- trigonal rubidium calcium protactinium telluride Rb₂CaPaTe₄ [P3m1]: ML-r2SCAN+rVV10 shifted to the HSE06 gap refractive index at 589 nm (along c) 2.32
- tetragonal calcium silver germanide Ca₂AgGe₅ [I-42m]: ML-DFT-r2SCAN hydrostatic bulk modulus 57 GPa